{"formula": "ZnCoFeGa", "sg": "F-43m", "xc": "ML-DFT (r2SCAN)", "unscreened Drude ħω_p [eV]": 4.11}
{"formula": "Mg8GaSnAu10", "sg": "P-3, no. 147", "xc": "ML-DFT (r2SCAN)", "unscreened Drude ħω_p [eV]": 5.68}
{"formula": "Ta3Ge2Pd3Ru2", "sg": "R3m, no. 160", "xc": "ML-DFT (r2SCAN)", "unscreened Drude ħω_p [eV]": 2.27}
{"formula": "Pr2Co2Ga", "sg": "Immm, no. 71", "xc": "ML-DFT (r2SCAN)", "unscreened Drude ħω_p [eV]": 2.91}